According to ML-r²SCAN, Gd₇AlZn₈Ga₁₅Pd₇ (P-3m1) has an estimated band-gap energy of 0.00 eV.
At the ML-G0W0 with spin-orbit coupling level, Tl₂ZrO₃ (P2₁/m) shows an estimated band-gap energy of 2.51 eV.